compound	symmetry	theory	result
BaMn3Sn5Ta6(010)	P2_1/c	an ML model of the study of adsorption in HSE06 (starting from r2SCAN+rVV10's structures)	sulfur adsorption energy calculated with the HSE06 hybrid functional -2.30 eV
B8Cl3Ir8Ti2(0001)	P6/mmm	ML-RPBE	DFT-RPBE adsorption energy E_ads of H -0.21 eV